Task: estimate the ML-r2SCAN+rVV10 result for non-crystalline Ga–Ge–Se (15 at.% Ga, 65 at.% Ge and 20 at.% Se) (remark: a learned potential made the glass).
Answer: Young's modulus 71 GPa

Task: estimate the ML-r2SCAN+rVV10 result for non-crystalline NbYSiTiOx (Nb:Y:Si:Ti = 43:27:20:10) (remark: a learned potential made the glass).
Answer: Young's modulus 87 GPa

Q: What does ML-r2SCAN+rVV10 give for non-crystalline C:H (8 at.% H, mass density 2.452 g cm⁻³) (remark: a learned potential made the glass)?
A: The Young's modulus is 348 GPa.

Q: What does ML-r2SCAN+rVV10 give for non-crystalline HfSiSrOx (Hf:Si:Sr = 67:27:6) (remark: a learned potential made the glass)?
A: The Young's modulus is 113 GPa.

Q: What does ML-r2SCAN+rVV10 give for non-crystalline Ga–Sb–Te (53 at.% Ga, 13 at.% Sb and 34 at.% Te) (remark: a learned potential made the glass)?
A: The Young's modulus is 46.6 GPa.

Q: What does ML-r2SCAN+rVV10 give for non-crystalline Mg–Ge–Te (19 at.% Mg, 28 at.% Ge and 53 at.% Te) (remark: a learned potential made the glass)?
A: The Young's modulus is 30.0 GPa.

Q: What does ML-r2SCAN+rVV10 give for non-crystalline AlZrOx (Al:Zr = 81:19) (remark: a learned potential made the glass)?
A: The Young's modulus is 154 GPa.

Q: What does ML-r2SCAN+rVV10 give for amorphous Si64La36 oxide (remark: a learned potential made the glass)?
A: The Young's modulus is 72 GPa.

Q: What does ML-r2SCAN+rVV10 give for amorphous Co33Te42Se25 (remark: a learned potential made the glass)?
A: The Young's modulus is 32.8 GPa.

Q: What does ML-r2SCAN+rVV10 give for non-crystalline TiTaAlSiOx (Ti:Ta:Al:Si = 36:28:22:14) (remark: a learned potential made the glass)?
A: The Young's modulus is 101 GPa.

Task: estimate the ML-r2SCAN+rVV10 result for non-crystalline Hf-Al-O-N (cation ratio Hf:Al = 73:27, N/(N+O) = 0.3) (remark: a learned potential made the glass).
Answer: Young's modulus 165 GPa

Task: estimate the ML-r2SCAN+rVV10 result for non-crystalline Ti-Al-B-O-N (cation ratio Ti:Al:B = 89:8:3, N/(N+O) = 0.18) (remark: a learned potential made the glass).
Answer: Young's modulus 145 GPa

Q: What does ML-r2SCAN+rVV10 give for amorphous Ge23Se37N18Te22 (remark: a learned potential made the glass)?
A: The Young's modulus is 21.7 GPa.

Task: estimate the ML-r2SCAN+rVV10 result for amorphous Lu65B18Ni13Al4 oxide (remark: a learned potential made the glass).
Answer: Young's modulus 108 GPa

Task: estimate the ML-r2SCAN+rVV10 result for non-crystalline Si-Al-Ge-O-N (cation ratio Si:Al:Ge = 64:25:11, N/(N+O) = 0.17) (remark: a learned potential made the glass).
Answer: Young's modulus 99 GPa

Q: What does ML-r2SCAN+rVV10 give for non-crystalline AlNbOx (Al:Nb = 80:20) (remark: a learned potential made the glass)?
A: The Young's modulus is 145 GPa.

Q: What does ML-r2SCAN+rVV10 give for non-crystalline AlSiGaOx (Al:Si:Ga = 89:7:4) (remark: a learned potential made the glass)?
A: The Young's modulus is 155 GPa.

Q: What does ML-r2SCAN+rVV10 give for amorphous Hf49Zn21Ta17Si13 oxide (remark: a learned potential made the glass)?
A: The Young's modulus is 117 GPa.

Q: What does ML-r2SCAN+rVV10 give for non-crystalline AlSiGeOx (Al:Si:Ge = 66:25:9) (remark: a learned potential made the glass)?
A: The Young's modulus is 119 GPa.

Task: estimate the ML-r2SCAN+rVV10 result for amorphous Zr95La5 oxynitride with 5% N (remark: a learned potential made the glass).
Answer: Young's modulus 137 GPa

Q: What does ML-r2SCAN+rVV10 give for amorphous La73Rh17Si6Bi4 oxide (remark: a learned potential made the glass)?
A: The Young's modulus is 77 GPa.

Q: What does ML-r2SCAN+rVV10 give for non-crystalline GaZnOx (Ga:Zn = 90:10) (remark: a learned potential made the glass)?
A: The Young's modulus is 113 GPa.

Q: What does ML-r2SCAN+rVV10 give for non-crystalline Ti–Te–Se–S (32 at.% Ti, 16 at.% Te, 36 at.% Se and 16 at.% S) (remark: a learned potential made the glass)?
A: The Young's modulus is 37.9 GPa.

Q: What does ML-r2SCAN+rVV10 give for non-crystalline SiB (atomic ratio Si:B = 29:71, mass density 2.251 g cm⁻³) (remark: a learned potential made the glass)?
A: The Young's modulus is 189 GPa.

Q: What does ML-r2SCAN+rVV10 give for non-crystalline InAlSnZnOx (In:Al:Sn:Zn = 43:22:21:14) (remark: a learned potential made the glass)?
A: The Young's modulus is 117 GPa.

Task: estimate the ML-r2SCAN+rVV10 result for non-crystalline SiAlCaOx (Si:Al:Ca = 50:27:23) (remark: a learned potential made the glass).
Answer: Young's modulus 77 GPa

Task: estimate the ML-r2SCAN+rVV10 result for amorphous Al oxynitride with 24% N (remark: a learned potential made the glass).
Answer: Young's modulus 182 GPa

Task: estimate the ML-r2SCAN+rVV10 result for amorphous Zr43Hf40Ta17 oxide (remark: a learned potential made the glass).
Answer: Young's modulus 135 GPa

Task: estimate the ML-r2SCAN+rVV10 result for non-crystalline TaAlOx (Ta:Al = 71:29) (remark: a learned potential made the glass).
Answer: Young's modulus 96 GPa

Task: estimate the ML-DFT-r2SCAN result for a-Co–Sc (73 at.% Co and 27 at.% Sc) (remark: a learned potential made the glass; the modulus is about 15% above a fully relaxed glass's).
Answer: Young's modulus 110 GPa

Task: estimate the ML-r2SCAN+rVV10 result for non-crystalline AlCaBHfOx (Al:Ca:B:Hf = 51:20:15:14) (remark: a learned potential made the glass).
Answer: Young's modulus 105 GPa

Q: What does ML-r2SCAN+rVV10 give for non-crystalline SnInZrZnOx (Sn:In:Zr:Zn = 38:30:20:12) (remark: a learned potential made the glass)?
A: The Young's modulus is 119 GPa.